These calculated values have been blurred a little, so none is exact

compound & case & method & remark & thermodynamic charge transition level (+1/0) from the valence band [eV] \\
\hline
rock-salt MgO & V_Mg-V_Mg complex & approximate HSE06 & the host may rearrange around v_Mg–v_Mg(+1); a lower state of v_Mg–v_Mg(+1) may be missing; v_Mg–v_Mg(0) can rearrange into a lower defect; the host may rearrange around v_Mg–v_Mg(0) & 0.56 \\